Estimates for ideal, clean interfaces

Task: estimate the ML-r²SCAN+rVV10 result for the orthorhombic SrSn(111)/tetragonal CuAlSe$_{2}$(110) interface (remark: this method failed a lab check: work of separation).
Answer: separation work 1.07 J/m²

Task: estimate the ML-r²SCAN+rVV10 result for P6/mmm NbB2(10-11) on Pm-3n Nb3Au(110).
Answer: separation work 4.23 J/m²

Q: What does ML-r²SCAN+rVV10 give for Pm-3n Nb3Sn(110) on P2/c Lu2WO6(001) (remark: this method failed a lab check: work of separation)?
A: The separation work is 3.22 J/m².

Q: What does ML-r²SCAN+rVV10 give for Pm-3m TiRe(100) on Pm-3m VTc(111)?
A: The separation work is 6.07 J/m².

Task: estimate the ML-r²SCAN+rVV10 result for CuPd(110) on Ti-ended Ti3AlC2(0001) (312 MAX structure) (remark: this method has passed no lab check, and failed one on pairs that react).
Answer: ideal work of separation (W$_{sep}$) 4.7 J/m²

Q: What does ML-r²SCAN+rVV10 give for the hexagonal La(0001)/hexagonal C(0001) interface?
A: The separation work is 0.91 J/m².

Q: What does ML-r²SCAN+rVV10 give for Pd(111) bonded to C40-type TaSi$_{2}$(11$\bar{2}$1) (remark: this method has passed no lab check, and failed one on pairs that react)?
A: The ideal work of separation (W$_{sep}$) is 4.62 J/m².

Q: What does ML-r²SCAN+rVV10 give for the fluorite-type PtIn$_{2}$(111)/orthorhombic Ni$_{3}$B(010) interface?
A: The separation work is 2.81 J/m².

Task: estimate the ML-r²SCAN+rVV10 result for the cubic TiW(100) [bcc (100)]/hexagonal LaGa$_{2}$(10$\bar{1}$2) interface.
Answer: separation work 3.2 J/m²

Q: What does ML-r²SCAN+rVV10 give for the cubic CaS(100)/tetragonal CuInS$_{2}$(110) interface?
A: The separation work is 0.44 J/m².

Task: estimate the ML-r²SCAN+rVV10 result for the orthorhombic CoB(001)/orthorhombic Ca$_{2}$Sn(100) interface (remark: this method failed a lab check: work of separation).
Answer: separation work 2.3 J/m²

Task: estimate the ML-r²SCAN+rVV10 result for the tetragonal CrO$_{2}$(100)/tetragonal Rb$_{2}$CaH$_{4}$(001) interface (remark: this method failed a lab check: work of separation).
Answer: separation work 0.83 J/m²

Task: estimate the ML-r²SCAN+rVV10 result for Al3Sc(111) on PtCoO2(11−20) (delafossite structure) (remark: this method has passed no lab check, and failed one on pairs that react).
Answer: ideal work of separation (W$_{sep}$) 3.52 J/m²

Q: What does ML-r²SCAN+rVV10 give for the cubic Nb$_{3}$Ge(100)/cubic ScAs(100) interface?
A: The separation work is 1.97 J/m².

Task: estimate the ML-r²SCAN+rVV10 result for the trigonal V$_{6}$C$_{5}$(0001)/hexagonal Na$_{3}$As(0001) interface (remark: this method failed a lab check: work of separation).
Answer: separation work 0.97 J/m²

Task: estimate the ML-r²SCAN+rVV10 result for the Td-WTe$_{2}$(001)/hexagonal Cd(10$\bar{1}$0) interface.
Answer: separation work 0.5 J/m²

Task: estimate the ML-r²SCAN+rVV10 result for Ca(111) bonded to anti-CdI2-type Ta$_{2}$C(01$\bar{1}$2) (remark: this method has passed no lab check, and failed one on pairs that react).
Answer: ideal work of separation (W$_{sep}$) 2.23 J/m²

Q: What does ML-r²SCAN+rVV10 give for Pm-3m LaZn(110) on Pm-3m LuMg(111)?
A: The separation work is 1.87 J/m².

Task: estimate the ML-r²SCAN+rVV10 result for the tetragonal Cu$_{2}$CdSiTe$_{4}$(103)/orthorhombic Rb$_{2}$PtS$_{2}$(011) interface.
Answer: separation work 0.54 J/m²

Q: What does ML-r²SCAN+rVV10 give for P63/mmc V2GaC(0001) on P4/mmm FeNi(001)?
A: The separation work is 5.52 J/m².

Task: estimate the ML-r²SCAN+rVV10 result for Sr(001) bonded to MnP-type NiSi(111) (remark: this method has passed no lab check, and failed one on pairs that react).
Answer: ideal work of separation (W$_{sep}$) 1.88 J/m²

Q: What does ML-r²SCAN+rVV10 give for the tetragonal Ti$_{5}$Se$_{4}$(110)/tetragonal Sr$_{2}$TiO$_{4}$(001) interface (remark: this method failed a lab check: work of separation)?
A: The separation work is 0.87 J/m².

Q: What does ML-r²SCAN+rVV10 give for the fcc Cu(100)/orthorhombic Ni$_{2}$Ge(101) interface?
A: The separation work is 2.99 J/m².

Task: estimate the ML-r²SCAN+rVV10 result for F-43m BP(100) on R-3m Al4C3(0001).
Answer: separation work 2.03 J/m²

Q: What does ML-r²SCAN+rVV10 give for the hexagonal LiO(11$\bar{2}$0)/cubic La$_{2}$Hf$_{2}$O$_{7}$(110) interface?
A: The separation work is 0.97 J/m².

Task: estimate the ML-r²SCAN+rVV10 result for the orthorhombic Sc$_{2}$Se$_{3}$(001)/cubic CeO$_{2}$(110) interface.
Answer: separation work 1.07 J/m²

Task: estimate the ML-r²SCAN+rVV10 result for Pd(111) on N-ended Ta2N(−12−11) (ε-Fe2N structure) (remark: this method has passed no lab check, and failed one on pairs that react).
Answer: ideal work of separation (W$_{sep}$) 3.92 J/m²

Q: What does ML-r²SCAN+rVV10 give for the cubic C(111)/tetragonal MnF$_{2}$(100) interface?
A: The separation work is 0.96 J/m².

Task: estimate the ML-r²SCAN+rVV10 result for the tetragonal Ni$_{2}$B(101)/wurtz-stannite Cu$_{2}$CdSiS$_{4}$(110) interface (remark: this method failed a lab check: work of separation).
Answer: separation work 1.6 J/m²

Task: estimate the ML-r²SCAN+rVV10 result for the orthorhombic Ba$_{2}$ZnSb$_{2}$(010)/rhombohedral SrCN$_{2}$(11$\bar{2}$0) interface.
Answer: separation work 0.66 J/m²

Task: estimate the ML-r²SCAN+rVV10 result for Fm-3m Au(111) on Pm-3m Ni3Ge(100).
Answer: separation work 3.7 J/m²

Task: estimate the ML-r²SCAN+rVV10 result for the cubic BaMoO$_{3}$(111)/hexagonal WS$_{2}$(0001) interface (remark: this method failed a lab check: work of separation).
Answer: separation work 2.08 J/m²